Estimated by a model fitted to DFT

compound, theory, remark, result
P63/mmc Be(0001) on Fddd TiSi2(111), ML-r2SCAN+rVV10, -, work of separation per unit area 1.95 J/m2
Mo2N(101)/hexagonal NbN(10-10) interface, ML-r2SCAN+rVV10, -, work of separation per unit area 3.43 J/m2
Ag3Sn(001)/NiAs(10-10) interface, ML-r2SCAN+rVV10, -, work of separation per unit area 1.56 J/m2
ScSi(010)/AcH2(111) interface, ML-r2SCAN+rVV10, -, work of separation per unit area 1.44 J/m2
Ti5Te4(100)/YAlO3(100) interface, ML-r2SCAN+rVV10, this method failed a lab check: work of separation, work of separation per unit area 0.91 J/m2
LaGaO3(100)–Rh(111) interface, ML-r2SCAN+rVV10, this method failed a lab check: a work of adhesion's change between two substrates, interface separation energy 1.61 J/m2
Co(0001) on B-ended YB2(0001) (aluminium diboride structure), ML-r2SCAN+rVV10, "this method has passed no lab check, and failed one on pairs that react", interface separation energy 5.61 J/m2
Hf5Te4(110)/InSb(110) interface, ML-r2SCAN+rVV10, this method failed a lab check: work of separation, work of separation per unit area 0.57 J/m2
F-43m ZnSe(110) on P41212 SiO2(100), ML-r2SCAN+rVV10, -, work of separation per unit area 1.3 J/m2
MoSe2(0001)/SrMg2As2(0001) interface, ML-r2SCAN+rVV10, -, work of separation per unit area 0.43 J/m2
Fm-3m Au(111) on P-3m1 SnSe2(0001), ML-r2SCAN+rVV10, this method failed a lab check: work of separation, work of separation per unit area 0.7 J/m2
P-1 In4Sn3O12(001) on C2/c Y2SiO5(11-1), ML-r2SCAN+rVV10, -, work of separation per unit area 1.88 J/m2
LaRh(010)/NaInSe2(10-14) interface, ML-r2SCAN+rVV10, this method failed a lab check: work of separation, work of separation per unit area 1.32 J/m2
Pnma Ni2Si(101) on I4/mmm Pt2Si(112), ML-r2SCAN+rVV10, -, work of separation per unit area 3.25 J/m2
Ta2C(0001)/K(100) interface, ML-r2SCAN+rVV10, -, work of separation per unit area 0.98 J/m2
Fd-3m Bi2Ru2O7(110) on Pm-3m YPd3(110), ML-r2SCAN+rVV10, -, work of separation per unit area 3.28 J/m2
Fm-3m Cu(110) on P6322 BaAl2O4(0001), ML-r2SCAN+rVV10, this method failed a lab check: work of separation, work of separation per unit area 1.44 J/m2
CsCl(110)/Li3NbO4(110) interface, ML-r2SCAN+rVV10, -, work of separation per unit area 0.55 J/m2
ZrIr3(111)/BaCu2O2(100) interface, ML-r2SCAN+rVV10, this method failed a lab check: work of separation, work of separation per unit area 1.95 J/m2
P6/mmm TiB2(10-11) on P63/mmc BN(0001), ML-r2SCAN+rVV10, this method failed a lab check: work of separation, work of separation per unit area 0.38 J/m2
TiSi2(010) (Cmcm)/Bi2MgO6(100) interface, ML-r2SCAN+rVV10, this method failed a lab check: work of separation, work of separation per unit area 4.61 J/m2
SnF4(001)/Sr3As4(110) interface, ML-r2SCAN+rVV10, -, work of separation per unit area 1.1 J/m2
CoGa(110)/SiO2(100) (P4_12_12) interface, ML-r2SCAN+rVV10, this method failed a lab check: work of separation, work of separation per unit area 2.1 J/m2
AlNbO4(20-1)/BaSiN2(010) interface, ML-r2SCAN+rVV10, -, work of separation per unit area 0.8 J/m2